{"compound": "Ga1 O6 Sb1 Sn1", "space_group": "No. 30", "method": "ML-r2SCAN", "effective mass of electrons [m_e]": 0.233}